Surrogate-model predictions

Compound & Space group & Case & Functional & Result \\
\hline
ZB InP & - & Fe replacing an In atom paired with a Fe atom at an interstitial site & surrogate HSE06 & energy lowering upon pairing, Fe_In(-1) + Fe_i(+1) → Fe_In–Fe_i(0) 0.82 eV \\
Ge-I & - & Cl interstitial in the first coordination shell of C substituting for Ge & estimated HSE06 & pair binding energy at total charge 0 0.55 eV \\
θ-Al2O3 & C2/m & first-neighbour pair formed by a single Zn atom replacing Al and the Mn_i defect & ML-estimated HSE06 & pair binding energy for a Fermi level at the valence band's top 0.9 eV \\
monoclinic ZrO2 & - & Cd on Zr's site next to Sr on Zr's site & ML-estimated HSE06 & reaction energy gain for Cd_Zr(-2) + Sr_Zr(0) → Cd_Zr–Sr_Zr(-2) 1.14 eV \\
In0.5Ga0.5As, with In and Ga in alternate (001) planes (the real alloy is mostly random) & - & Hf on Ga's site next to Nb on Ga's site & estimated HSE06 & binding energy (positive if they attract) (Hf_Ga(+1) + Nb_Ga(0) → Hf_Ga–Nb_Ga(+1)) 0.14 eV \\
zinc-blende SiGe & F-43m & nearest-neighbour configuration of Se at a site normally held by Si and substitutional Sn on the Ge site, an ordered alloy & estimated HSE06 & complex binding energy for total charge +2 0.19 eV \\
beta-Ga2O3 & C2/m & C_Ga-P_Ga complex & estimated HSE06 & stabilization energy of the pair in C_Ga(+1) + P_Ga(+2) → C_Ga–P_Ga(+3) 0.27 eV \\
zircon, ZrSiO4 & - & complex of a Be_Si substitution and gallium in place of one silicon atom & ML-predicted HSE06 & binding energy for E_F pinned at the valence band's top 0.63 eV \\
zinc-blende GaAs & - & nearest-neighbor pair of an Y atom occupying a Ga site and C replacing a Ga atom & ML-HSE06 & binding energy of the -1 complex 0.5 eV \\
rutile TiO2 & - & Ba at a Ti site next to Na at a Ti site & surrogate HSE06 & energy lowering upon pairing, Ba_Ti(+1) + Na_Ti(-1) → Ba_Ti–Na_Ti(0) 1.16 eV \\
diamond & - & Bi_C-Co_i pair & ML-estimated HSE06 & pair binding energy at total charge -2 1.29 eV \\
wurtzite GaN & - & interstitial Ni atom immediately neighbouring one Sn atom in place of a host Ga atom & surrogate HSE06 & fixed-charge binding energy (q = +1) 0.05 eV \\
4H-SiC & - & Al-on-C substitution adjacent to the B_C substitutional defect & estimated HSE06 & defect-pair binding energy for Al_C(+2) + B_C(0) → Al_C–B_C(+2) 1.26 eV \\
hexagonal BN & - & Al on B's site next to P on B's site & ML-estimated HSE06 & pair binding energy for a Fermi level at the valence band's top 0.33 eV \\
sinoite (Si2N2O) & - & Cu interstitial and a vacancy on the Si sublattice side by side & ML-HSE06 & complex binding energy for total charge +1 2.5 eV \\
cubic BAs & - & Cd on B's site next to Cl on As's site & estimated HSE06 & binding energy (attraction positive) for Cd_B(-1) + Cl_As(+1) → Cd_B–Cl_As(0) 1.53 eV \\